Estimated by a model fitted to DFT

Ibam V6Si5(010) on top of Fd-3m LaNi2(100) was studied in estimated r2SCAN+rVV10, where its work of interfacial separation equals 3.26 J m⁻².
Within estimated r2SCAN+rVV10, Pm-3m Ti3InN(111) on P63/mmc Tc(0001) is found to have a work of interfacial separation of 4.7 J m⁻².